# A fitted model's guesses for materials that may not exist

ML-r2SCAN run on yttrium disulfide (YS2) [C2/m, No. 12] finished: hole effective mass mh* = 0.88 m_0
ML-r2SCAN+U run on barium yttrium cobalt oxide (Ba2YCoO5) [P2_1, No. 4] finished: hole effective mass mh* = 15.8 m_0
ML-r2SCAN run on rubidium cesium aluminum hydride (Rb2CsAl3H12) [R-3m, No. 166] finished: hole effective mass mh* = 1.55 m_0
ML-r2SCAN run on potassium dihydrogen phosphate (KH2PO4) [I-42d, No. 122] finished: hole effective mass mh* = 13.7 m_0
ML-r2SCAN+rVV10 run on Fr2RbBr3 [P-3m1] finished: hole effective mass mh* = 4.2 m_0
ML-r2SCAN+U run on manganese tin tungsten oxide (MnSnWO6) [P-31c, No. 163] finished: hole effective mass mh* = 4.3 m_0
ML-r2SCAN+U run on CaNiH3YP2O10 [C2/c, No. 15] finished: hole effective mass mh* = 9.6 m_0
ML-r2SCAN run on Y2Ge11Bi6O34 [C2/m, No. 12] finished: hole effective mass mh* = 2.42 m_0
ML-r2SCAN+rVV10 run on Sr6As2PN [P21/c] finished: hole effective mass mh* = 1.81 m_0
ML-r2SCAN+U run on C8H8N2Na2O14U [P-1] finished: hole effective mass mh* = 15.2 m_0
ML-r2SCAN run on RbPbTiTaS6 [P2_1/m, No. 11] finished: hole effective mass mh* = 0.96 m_0
ML-r2SCAN+rVV10, averaged at 300 K run on KRb2Na3B2O6 [P-1, No. 2] finished: mean hole effective mass mh* = 9.6 m_0
ML-r2SCAN+rVV10 run on RbCsBr2 [R-3m] finished: hole effective mass mh* = 3.6 m_0
ML-r2SCAN run on Sr7TiN6 [Pbcn] finished: hole effective mass mh* = 6.4 m_0
ML-r2SCAN+rVV10 run on H8C5N2O2 [I2_12_12_1, No. 24] finished: hole effective mass mh* = 6.4 m_0
ML-r2SCAN run on calcium bismuth oxide (CaBi2O5) [P2_1/c, No. 14] finished: hole effective mass mh* = 4.4 m_0
ML-r2SCAN+U run on gadolinium nickel oxide (GdNi3O6) [C2/m, No. 12] finished: hole effective mass mh* = 2.70 m_0
ML-r2SCAN run on yttrium zinc palladium oxide (Y2ZnPdO6) [Cccm, No. 66] finished: hole effective mass mh* = 1.86 m_0
ML-r2SCAN+U run on lutetium nickel titanium oxide (Lu2NiTiO6) [P2_1/c, No. 14] finished: hole effective mass mh* = 4.6 m_0
ML-r2SCAN+rVV10 run on As3H [Cc, No. 9] finished: hole effective mass mh* = 0.52 m_0
ML-r2SCAN+U run on CoTa3(PO4)4 [P1] finished: hole effective mass mh* = 5.9 m_0
ML-r2SCAN+rVV10 run on Ba7At2Cl12 [P-6] finished: hole effective mass mh* = 2.97 m_0
ML-r2SCAN+rVV10 run on LiInTeSe [Pc, No. 7] finished: hole effective mass mh* = 0.73 m_0
ML-r2SCAN+U run on Li3CrF6 [Pna21] finished: hole effective mass mh* = 34 m_0
ML-r2SCAN+rVV10 run on potassium arsenide (K3As) [C2/m, No. 12] finished: hole effective mass mh* = 4.3 m_0
ML-r2SCAN run on cesium neodymium magnesium telluride (CsNdMgTe3) [Cmcm, No. 63] finished: hole effective mass mh* = 0.69 m_0
ML-r2SCAN run on Sr3PbMg2Mo2O12 [P42/n] finished: hole effective mass mh* = 2.43 m_0
ML-r2SCAN+rVV10 run on Bi6Te6SeS2 [Pnma, No. 62] finished: hole effective mass mh* = 0.60 m_0
ML-r2SCAN+U run on AlCuHgAsRuO8 [R-3, No. 148] finished: hole effective mass mh* = 4.5 m_0
ML-r2SCAN+U run on Cs3NiO2(O2) [P-1] finished: hole effective mass mh* = 15.3 m_0
ML-r2SCAN+U+rVV10 run on bismuth titanium bromide (BiTi2Br6) [C2/m, No. 12] finished: hole effective mass mh* = 4.4 m_0
ML-r2SCAN run on Rb2TiP2 [Ibam] finished: hole effective mass mh* = 0.51 m_0